# Output of a DFT surrogate

Li<sub>3</sub>MgZn in R3m, No. 160, neutral magnesium vacancy, in the magnesium-rich limit by ML-DFT (r2SCAN) -> ΔE<sub>f</sub> 0.89 eV
film of a-MgCaO<sub>2</sub> on GaN by ML-r2SCAN with hybrid band edges (remark: a learned potential made the glass; this method failed a lab check) -> conduction band discontinuity ΔE<sub>c</sub> (positive if higher in MgCaO<sub>2</sub>) 1.03 eV
Ti2Ga6Ni8BW in R3m by ML-DFT (r2SCAN) -> compression modulus 181 GPa
amorphous Si39B38Zn23 oxide by ML-r2SCAN+rVV10 (remark: a learned potential made the glass) -> E<sub>form</sub> -2.54 eV atom⁻¹
BaAl2Ga3Cu8Pd in R3m by ML-DFT (r2SCAN) -> plasma frequency ω<sub>p</sub> 5.19 eV
Cu<sub>6</sub>CoO<sub>8</sub> in Fm-3m, No. 225, (110) surface plane by ML-DFT (r2SCAN) -> E<sub>ads</sub> of CH<sub>3</sub> (r2SCAN) -0.35 eV
BaMg<sub>2</sub>(AsO<sub>4</sub>)<sub>2</sub> in P2<sub>1</sub>/c, No. 14, barium on the magnesium site by ML-r2SCAN with HSE06 band edges (remark: further charges may be stable) -> transition level ε(1+/0) measured from the VBM 1.27 eV
bilayer AgCN2H3 by ML-r2SCAN+rVV10 (remark: this method failed a lab check) -> W<sub>sep</sub> 0.357 J/m²
MgMn<sub>4</sub>S<sub>5</sub> in I4/mmm, No. 139, (001) surface plane by ML-DFT (r2SCAN) -> surface energy per unit area 0.43 J/m²
a-Si<sub>0.51</sub>Al<sub>0.34</sub>Y<sub>0.15</sub>O<sub>x</sub>N<sub>y</sub> (N/(N+O) = 0.1) by ML-DFT (r2SCAN) (remark: a learned potential made the glass) -> E<sub>form</sub> -2.90 eV atom⁻¹
Al<sub>x</sub>Ga<sub>1−x</sub>Sb (x = 0.4375)/In<sub>x</sub>Al<sub>1−x</sub>P (x = 0.75) heterostructure grown on AlP<sub>0.5625</sub>Sb<sub>0.4375</sub>(001) by ML-HSE06+SOC (remark: this method failed a lab check) -> conduction band discontinuity ΔE<sub>c</sub> (positive if higher in In<sub>0.75</sub>Al<sub>0.25</sub>P) -0.07 eV
a-S<sub>9</sub>Sb<sub>12</sub>Se<sub>79</sub> by an ML model of a learned potential -> mass per unit volume 4.28 g/cc
amorphous Ta46Y43Ba11 oxide by ML-r2SCAN+rVV10 (remark: a learned potential made the glass) -> elastic modulus 93 GPa
Sr<sub>2</sub>LaNbO<sub>6</sub> in P4<sub>2</sub>/mnm, No. 136 by ML-DFT (r2SCAN) (remark: without LO-TO splitting) -> ω<sub>max</sub>(Γ) 775 cm-1
HfZr<sub>2</sub>Pd in P4/nmm, No. 129 by ML-DFT (r2SCAN) -> predicted electronic band gap 0.00 eV
a-Zr<sub>0.83</sub>La<sub>0.17</sub>O<sub>x</sub>N<sub>y</sub> (N/(N+O) = 0.45) by ML-r2SCAN+rVV10 (remark: a learned potential made the glass) -> E<sub>form</sub> -2.74 eV atom⁻¹